However they are worded, all statements below give machine-learned estimates of the named method's results, not calculations or measurements. Some random noise has been added.

If you need the relaxed work of separation (cost per unit area of detaching the film, with the impurity on the more favourable face) for HfSiO4(100) coated with Pt(001), with Ti impurities at 6.8e14 cm⁻² at the boundary (remark: this method failed a lab check: a work of adhesion's change between two substrates), ML-r2SCAN+rVV10 gives 1.86 J/m2.
In the ML-r2SCAN meta-GGA description of the Ni(111)/ZrSiO4(101) stack with 1.7 atoms of H per square nanometre between the layers (remark: not checked against measurements), the interfacial work of separation is 1.00 J/m2.
With the ML-r2SCAN+rVV10 functional, the interfacial work of separation for Au(001) deposited over 13.1 atoms of P per square nanometre on NiSi(011) (remark: this method has passed no lab check, and failed one on pairs that react) works out to 1.37 J/m2.
For an interface holding Ti at an areal density of 9.1 nm^-2 between W(110) and WO2(111) (remark: this method has passed no lab check, and failed one on pairs that react), the work of adhesion (energy per area to part the interface into relaxed surfaces, leaving the impurity where the energy is lower) at the ML-r2SCAN+rVV10 level of theory is about 3.5 J/m2.
We report the ML-r2SCAN meta-GGA relaxed work of separation for the Ru(0001)-on-β-silicon nitride-type Si3N4(10-10) interface carrying 12.5 atoms of N per square nanometre (remark: not checked against measurements) as 1.8 J/m2.
With ML-r2SCAN+rVV10, the film-substrate work of separation (including relaxation, with the impurity remaining on the surface where it is more stable) for the Re(0001)/WO3(010) boundary decorated with B impurities at 1.4e15 cm⁻² (remark: this method failed a lab check: a work of adhesion's change between two substrates) is 0.74 J/m2.
